Approximate values from a learned model (not simulated directly)

ML-r2SCAN+rVV10 gives a neutral Te vacancy in ScAs3Te3 (R-3m) (Te-rich) an E_form of 1.32 eV.